Surrogate-model predictions

With ML-estimated HSE06, we obtain for the H-Re pair (H_i–Re_Sr) in antiferrodistortive SrTiO3 (remark: shallow levels aren't counted) a (3+/2+) CTL above the VBM of 2.5 eV. With ML-estimated HSE06, we obtain for the Co-Na pair (Co_i–Na_Ca) in fluorite CaF2 (remark: shallow levels aren't counted) a (-/2-) CTL above the VBM of 8.84 eV. Calculations on F on C's site next to Se on Si's site in 4H-SiC [P63mc] with ML-estimated HSE06 (remark: shallow levels aren't counted) yield a (+/0) CTL above the VBM of 2.47 eV. Calculations on a vacancy of O next to a vacancy of Zr in monoclinic ZrO2 [P21/c] with ML-estimated HSE06 (remark: shallow levels aren't counted) yield a (0/2-) CTL above the VBM of 1.61 eV.